* Al3Nb14As2 (P4mm): ML-r2SCAN+rVV10 predicted electronic band gap 0.0 eV
* K2ZrSi3O9 (P63/m), Nb on Zr's site: ML-DD-RSH-CAM (remark: further charges may be stable) charge-state transition level (+/0) referenced to the VBM 5.5 eV
* SbAl3O6 (Cc): ML-r2SCAN+rVV10 rigidity modulus 62 GPa
* ZnTcO4Cl (C2/m): ML-DFT-r2SCAN CBM effective mass 5 m₀
* two-layer HgIn2Se4: ML-r2SCAN+rVV10 (remark: this method failed a lab check) W_sep 0.33 J/m^2
* InZnGeAs3 (P21/c): ML-r2SCAN+rVV10 ΔEf -0.2 eV/atom
* Pt5Ir3P3 (I41md), Ir_Pt–Pt_Ir double antisite, charge: 0: ML-DFT-r2SCAN swap energy ΔE_swap for two nearby atoms 0.1 eV
* Si/Si0.71875Ge0.28125 on Si0.5Ge0.5(001): ML-HSE06 with spin–orbit coupling (remark: this method failed a lab check) VBO (first layer relative to the second layer) -0.1 eV
* ReW2Ta4B2 (Cmmm): ML-DFT-r2SCAN predicted electronic band gap 0.0 eV
* CuBiAgF6(11-1) surface (C2/c), from the bulk band edges: ML-DFT-r2SCAN VBM depth below vacuum 6.0 eV
* BaZn3Sb3 (P63/m): ML-r2SCAN+rVV10 bulk modulus B 39 GPa
* GaZr3N(130) surface (Cmcm): ML-RPBE ΔE_Cl (RPBE) -2.6 eV
* SBT (Cmc21), Nd_Sr: ML-DFT-HSE06 (remark: further charges may be stable; 4f levels left out) charge-state transition level (+/0) referenced to the VBM 3.9 eV
* amorphous Si0.9V0.1O1.76N0.2 on GaN: ML-r2SCAN with hybrid band edges (remark: a learned potential made the glass; this method failed a lab check) electron barrier height 2.9 eV
* Co2Si6Li2H5(0001) surface (P-3m1): ML-DFT-r2SCAN γ_surf 0.2 J/m^2
* PdCaF6(0001) surface (R-3), from the bulk band edges: ML-DFT-r2SCAN VBM depth below vacuum 10.0 eV